compound; symmetry; functional; average linear CTE at 300 K (r2SCAN) [ppm/°C]
cubic FeIr; Fd3̄m; ML-r2SCAN, quasi-harmonic to first order; 8